Quick answer: Cs0.05K0.95Br has a room-temperature ML-estimated band gap of 6.68 eV. Quick answer: Na2HgGe2S6 has a room-temperature ML-estimated band gap of 2.62 eV. Quick answer: Cu0.56Ga1.44S2.8 has a room-temperature ML-estimated band gap of 1.82 eV. Quick answer: EuZr2SiSe7 has a room-temperature ML-estimated band gap of 1.48 eV.